Estimates, from a fitted model

compound | ML-estimated polycrystalline shear modulus [GPa]
GeO is 32.5
La₄HgAs₄S is 35.1
Ti3AlO2 is 92
P-3m1 Ta2Al is 97
Cd₀.₅Ca₀.₅F₂ is 34.0
CuH₂ is 28.5
MoBaH₄Se₆ is 7.8
PdBa₄F₁₀ is 22.7
CeTe₁.₈₇Se₀.₀₈ is 28.1
Cr₃Se is 57
VZnNi₂Sb₂ is 49.9
Ho₀.₀₄Dy₀.₉₆ is 24.6
PdCoCu (Fm3̄m, #225) is 55
Tm₀.₀₄Tb₀.₉₆ is 22.8
Na₃Si₂ is 13.2
NdS₁₂Cl₃ is 7.2
CoAgGe is 48.2
GaIn₂ is 11.3
GaMo₂N is 104
LiFe₁.₇Mn₀.₃O₄ is 55
Tb₂SbW₃ is 61
Ag2InGaS4 is 18.2
Mg2GeS4 is 29.9
Mg₁.₄Be₀.₆Si₀.₄₄Sn₀.₅₅Bi₀.₀₁ is 45.4
K3Mn9SbAs6 is 20.6
Ce₀.₉₆Pr₀.₀₄ (Fm3̄m, #225) is 12.5
I4/mcm Al2V is 82
N₀.₉₉₇₅Ga₀.₀₀₂₅ is 1.25
CaH₄WO₆ is 21.3
IrHf2F12 is 19.3
GaCdCuSe₃ is 22.8
GaFeF5.64Cl0.36 is 35.1